Estimated by a model fitted to DFT

a MAX-phase Ti$_{2}$GaN(0001)/stannite Cu$_{2}$CdSnTe$_{4}$(001) junction was studied in surrogate r²SCAN+rVV10 (remark: this method failed a lab check: work of separation), where its work of separation equals 2.8 J/m^2.
P6/mmm YSi2(10-10) on R-3m MoB2(01-12) was studied in surrogate r²SCAN+rVV10, where its work of separation equals 2.9 J/m^2.